Output of a DFT surrogate for known or invented materials (not simulated directly)

We ran ML-r2SCAN+rVV10 on NiTe2/1L-MoSSe (S side down) and found that its work of adhesion W_adh for rigid separation is 0.30 J/m^2.

We ran ML-r2SCAN+rVV10 on ZrTe2/1L-MoSi2N4 and found that its work of adhesion W_adh for rigid separation is 0.28 J/m^2.

We ran ML-r2SCAN+rVV10 on monolayer h-BN on TiN(110) and found that its work of adhesion W_adh for rigid separation is 0.73 J/m^2.

We ran ML-r2SCAN+rVV10 on monolayer WSe2 on VTe2 and found that its work of adhesion W_adh for rigid separation is 0.29 J/m^2.

When VS2/1L-HfSe2 is calculated with ML-r2SCAN+rVV10, the work of adhesion W_adh for rigid separation is 0.27 J/m^2.

When Nb (110)/1L-Bi2Se3 is calculated with ML-r2SCAN+rVV10, the work of adhesion W_adh for rigid separation is 5.31 J/m^2.

When Pt3Sn (111)/1L-phosphorene is calculated with ML-r2SCAN+rVV10, the work of adhesion W_adh for rigid separation is 2.09 J/m^2.

When Ti3C2Cl2/1L-ZrSe3 is calculated with ML-r2SCAN+rVV10, the work of adhesion W_adh for rigid separation is 0.29 J/m^2.

We ran ML-r2SCAN+rVV10 on Ru (10-11)/1L-h-BN and found that its work of adhesion W_adh for rigid separation is 0.66 J/m^2.

We ran ML-r2SCAN+rVV10 on NbS2/1L-PtSe2 and found that its work of adhesion W_adh for rigid separation is 0.32 J/m^2.

When Cd (0001)/1L-BiOBr is calculated with ML-r2SCAN+rVV10, the work of adhesion W_adh for rigid separation is 0.33 J/m^2.

When Ir (111)/1L-SnS is calculated with ML-r2SCAN+rVV10, the work of adhesion W_adh for rigid separation is 1.86 J/m^2.